Machine-learning estimates, not calculations

According to ML-estimated r2SCAN+rVV10, RuB2(001) (Pmmn)/BAs(110) (F-43m) (remark: this method failed a lab check: work of separation) has a W_sep of 2.49 J/m2.
At the ML-estimated r2SCAN+rVV10 level, Ca(001) in contact with PtSi(111) (MnP structure) (remark: this method has passed no lab check, and failed one on pairs that react) shows a W_sep of 2.3 J/m2.
At the ML-estimated r2SCAN+rVV10 level, Fd-3m LaRh2(100) on I-42d CdSnAs2(100) (remark: this method failed a lab check: work of separation) shows a W_sep of 2.29 J/m2.
At the ML-estimated r2SCAN+rVV10 level, Ti2O(10-10) (P-3m1)/ZrSiO4(110) (I41/amd) (remark: this method failed a lab check: work of separation) shows a W_sep of 2.66 J/m2.
According to ML-estimated r2SCAN+rVV10, Cu3Sn(001) (Pmmn)/Bi2Se3(0001) (R-3m) (remark: this method failed a lab check: work of separation) has a W_sep of 0.38 J/m2.
At the ML-estimated r2SCAN+rVV10 level, LaMg(110) (Pm-3m)/Ho(10-10) (P63/mmc) shows a W_sep of 1.85 J/m2.
At the ML-estimated r2SCAN+rVV10 level, NdCd(110) (Pm-3m)/WSi2(110) (I4/mmm) shows a W_sep of 2.78 J/m2.
According to ML-estimated r2SCAN+rVV10, PdAs2(111) (Pa-3)/Ag(111) (Fm-3m) has a W_sep of 1.82 J/m2.
At the ML-estimated r2SCAN+rVV10 level, W2C(010) (Pbcn)/Ta(110) (Im-3m) shows a W_sep of 5.73 J/m2.
At the ML-estimated r2SCAN+rVV10 level, YPt2(111) (Fd-3m)/CdTe(100) (F-43m) (remark: this method failed a lab check: work of separation) shows a W_sep of 2.03 J/m2.
At the ML-estimated r2SCAN+rVV10 level, Ru7B3(0001) (P63mc)/CaCd2As2(0001) (P-3m1) (remark: this method failed a lab check: work of separation) shows a W_sep of 2.63 J/m2.
According to ML-estimated r2SCAN+rVV10, ZrSiO4(110) (I41/amd)/RbN3(001) (I4/mcm) has a W_sep of 0.61 J/m2.
According to ML-estimated r2SCAN+rVV10, Co(100) (Fm-3m)/RhSi(100) (P213) has a W_sep of 3.71 J/m2.
According to ML-estimated r2SCAN+rVV10, Cs(110) (Im-3m)/RuO2(110) (P42/mnm) has a W_sep of 1.51 J/m2.
According to ML-estimated r2SCAN+rVV10, Fm-3m Ac(110) on P6/mmm TaB2(10-11) has a W_sep of 2.12 J/m2.
At the ML-estimated r2SCAN+rVV10 level, I4/m Nb4N5(001) on Fm-3m LaBi(100) shows a W_sep of 1.61 J/m2.
At the ML-estimated r2SCAN+rVV10 level, HfC(100) (Fm-3m)/TbNiSb(100) (F-43m) (remark: this method failed a lab check: work of separation) shows a W_sep of 2.03 J/m2.
According to ML-estimated r2SCAN+rVV10, Mg(0001) in contact with TiO2(101) (rutile structure) (remark: this method failed a lab check: a work of adhesion's change between two substrates) has a W_sep of 1.3 J/m2.
At the ML-estimated r2SCAN+rVV10 level, I-4 Zr3Te(110) on Pnma SrNbO3(100) shows a W_sep of 2.53 J/m2.
At the ML-estimated r2SCAN+rVV10 level, VN(100) (Fm-3m)/Li2S(110) (Fm-3m) (remark: this method failed a lab check: work of separation) shows a W_sep of 0.8 J/m2.
According to ML-estimated r2SCAN+rVV10, C(111) (Fd-3m)/YF3(010) (Pnma) has a W_sep of 0.27 J/m2.
According to ML-estimated r2SCAN+rVV10, KLaTe2(10-14) (R-3m)/Ca3SnO(100) (Pm-3m) has a W_sep of 0.95 J/m2.
According to ML-estimated r2SCAN+rVV10, YH2(110) (Fm-3m)/CdZnTe2(100) (P-4m2) [zincblende (110)] (remark: this method failed a lab check: work of separation) has a W_sep of 1 J/m2.
According to ML-estimated r2SCAN+rVV10, Tb(0001) (P63/mmc)/Nb2GaC(0001) (P63/mmc) has a W_sep of 3.44 J/m2.
According to ML-estimated r2SCAN+rVV10, ZnPtF6(01-12) (R-3)/4H SiC(11-20) has a W_sep of 2.36 J/m2.
According to ML-estimated r2SCAN+rVV10, TiN(001) on YPO4(100) (zircon structure) (remark: this method failed a lab check: a work of adhesion's change between two substrates) has a W_sep of 0.82 J/m2.
At the ML-estimated r2SCAN+rVV10 level, Cd(0001) (P63/mmc)/BaAgP(0001) (P63/mmc) (remark: this method failed a lab check: work of separation) shows a W_sep of 0.63 J/m2.
At the ML-estimated r2SCAN+rVV10 level, CuSe2(010) (Pnnm)/Si2N2O(110) (Cmc21) (remark: this method failed a lab check: work of separation) shows a W_sep of 0.78 J/m2.
At the ML-estimated r2SCAN+rVV10 level, YbHg(111) (Pm-3m)/AlSb(100) (F-43m) (remark: this method failed a lab check: work of separation) shows a W_sep of 1.67 J/m2.
According to ML-estimated r2SCAN+rVV10, ZrW2(100) (Fd-3m)/NdOCl(001) (P4/nmm) (remark: this method failed a lab check: work of separation) has a W_sep of 0.81 J/m2.
According to ML-estimated r2SCAN+rVV10, Zr(0001) (P63/mmc)/Ir3Si(001) (I4/mcm) has a W_sep of 5.95 J/m2.
At the ML-estimated r2SCAN+rVV10 level, F-43m SiGe(110) on Pca21 Bi2MoO6(120) shows a W_sep of 1.36 J/m2.